# ML estimates (not simulated directly)

compound & space group & system & functional & remark & result \\
\hline
orthorhombic SnAl4O7 & Cmcm & - & ML-r2SCAN+U and HSE06 & - & electronic permittivity 3.0 \\
YAs on top of AlSb(001) & - & - & ML-r2SCAN & - & interface energy 0.7 J/m² \\
tetragonal CdAg2GeS4 & I-42m & - & ML-r2SCAN & - & formation energy -0.4 eV/atom \\
GaTaO4 & P2/c & - & ML-HSEsol & - & static dielectric constant 21 \\
Fm-3m BaF2(111) on P-3m1 CaCd2P2(0001) & - & - & ML-r2SCAN+rVV10 with HSE06 band edges & - & valence offset (film less substrate) -5.6 eV \\
monoclinic PuNpCsO6(31-1) & C2/m & from the bulk band edges & ML-HSE06 & - & ionization potential 6.7 eV \\
P6/mmm VB2(10-11) on I-4 ZnIn2Se4(001), fit 2 & - & - & ML-r2SCAN+rVV10 & this method failed a lab check & work of separation 1.1 J/m² \\
LaPtMg & P-62m & neutral La vacancy, La-rich & ML-r2SCAN & - & formation energy 2.8 eV \\
Rb3Na9Ag4O8 & P1 & - & ML-r2SCAN & - & electron effective mass 1.0 m_e \\
monoclinic Sc4GeTeSe2 & P2/m & - & ML-r2SCAN & - & shear modulus 50 GPa \\
Nd2Te3 & Fddd & Tb on Nd's site & an ML model of the study of a defect (r2SCAN, against HSE06's band edges) & further charges may be stable & defect's formation energy in mid-gap, under the growth that favours it 0.0 eV \\
hexagonal LaTeF(10-11) & P6_3/mmc & - & ML-r2SCAN & - & surface energy 0.6 J/m2 \\